Formula, Space group, Functional, Result
Sr2TmNbO6, #225, ML-r2SCAN, effective mass (holes) 1.94 mₑ
CaTaSiO4N, C2/c, ML-r2SCAN, effective mass (holes) 1.86 mₑ
ZnGa2Au2S5, #15, ML-r2SCAN, effective mass (holes) 0.75 mₑ
BaCuBS3, #12, "ML-r2SCAN+rVV10, averaged at 300 K", average effective mass of holes 0.93 mₑ
Cs2(SeH)I, #11, ML-r2SCAN+rVV10, effective mass (holes) 3.7 mₑ
BPaVO5, #15, ML-r2SCAN, effective mass (holes) 7.4 mₑ
Ni3Sb4O6F6, #217, ML-r2SCAN+U, effective mass (holes) 11.3 mₑ
TiZnB2S5O13, #15, ML-r2SCAN, effective mass (holes) 6.0 mₑ
LiEuSr2F8, #97, ML-r2SCAN, effective mass (holes) 33 mₑ
Sr2PdSn2O8, #12, ML-r2SCAN, effective mass (holes) 3.5 mₑ
InSbV2O6, #146, ML-r2SCAN+U, effective mass (holes) 6.5 mₑ
Cs3In3SnBr8, #166, ML-r2SCAN+rVV10, effective mass (holes) 3.12 mₑ
Ba2Sn(AsO4)2, #166, ML-r2SCAN, effective mass (holes) 2.89 mₑ
Sr5Ca3LaAgO18, #202, ML-r2SCAN, effective mass (holes) 4.3 mₑ
Ca6SbAs2I3, C2/m, ML-r2SCAN+rVV10, effective mass (holes) 1.32 mₑ
Li6Hf2O7, #2, ML-r2SCAN, effective mass (holes) 2.74 mₑ
CeTe2I2, #2, ML-r2SCAN+rVV10, effective mass (holes) 4.8 mₑ
MnNi2GeF11, #14, ML-r2SCAN+U, effective mass (holes) 12.7 mₑ
SnV2Br6, #10, ML-r2SCAN+rVV10, effective mass (holes) 6.5 mₑ
Rb2MgHf2Se6, #12, ML-r2SCAN+rVV10, effective mass (holes) 0.65 mₑ
C14H19ClO, #11, ML-r2SCAN, effective mass (holes) 8.8 mₑ
Na2BiO2Cl4, C2/m, ML-r2SCAN, effective mass (holes) 7.3 mₑ
Ga8SeS7F8, #62, ML-r2SCAN+rVV10, effective mass (holes) 2.53 mₑ
BaMgVF6, #11, ML-r2SCAN+U, effective mass (holes) 35 mₑ